ML estimates (not calculations):

ML-r2SCAN run on CaPd3 (space group Pm-3m) finished: estimated band gap = 0.0 eV
ML-r²SCAN+rVV10 run on Hf₂Te₅ (space group #11) finished: shear modulus = 19 GPa
ML-r²SCAN+rVV10 with HSE06 band edges run on monolayer antimonene on Ta(111) (remark: this method failed a lab check) finished: electron barrier = 1.2 eV
ML-r²SCAN+rVV10 run on Tl(0001)/monolayer MoTe₂ contact finished: unrelaxed work of separation = 0.5 J/m²
ML-r²SCAN+rVV10 run on Pna2₁ ZnSiN₂(100) grown on Fd3̄m YRh₂(111) (remark: this method failed a lab check) finished: work of separation = 3.3 J/m²
ML-r2SCAN run on Na₂GeS₃ (space group #36), (100) slab finished: ionization energy = 5.3 eV
ML-PBEsol run on Sr₂NiRh₃Ga₄ (space group #115) finished: phonon-limited resistivity at 300 K = 27 μΩ cm
ML-HSE06+D3 run on Ba2Mn6In3Cu4Se15 (space group P1) finished: estimated band gap = 1.3 eV
ML-HSE06 run on Sr2CoTaO6 (space group Fm-3m), interstitial H (remark: further charges may be stable) finished: transition level above valence band (+1/0) = 2.7 eV
ML-r²SCAN+rVV10 run on monolayer BiOBr on NiTe2 finished: unrelaxed work of separation = 0.2 J/m²
ML-r2SCAN run on ZnAs₂ (zinc diarsenide) (space group #14), (201̄) slab finished: surface energy = 0.5 J/m2
ML-r²SCAN+rVV10 run on Sr₂P₂Se₆ (space group #163), (0001) slab finished: surface energy = 0.2 J/m2
ML-DD-RSH-CAM run on La₃AlO₆ (space group #36), Au substitutional on Al (Au_{Al}) (remark: further charges may be stable) finished: transition level above valence band (0/-1) = 3.4 eV
ML-r²SCAN+rVV10 with HSE06 band edges run on V(110) on GeO2(101) (rutile structure) finished: electron barrier = 0.4 eV
ML-r²SCAN+rVV10 run on KPtGa2 (space group P21/c), (010) surface finished: surface energy = 0.7 J/m2
ML-r²SCAN+rVV10 run on C₆H₆N₄O₂ (space group #2) finished: hole mass = 6 m_e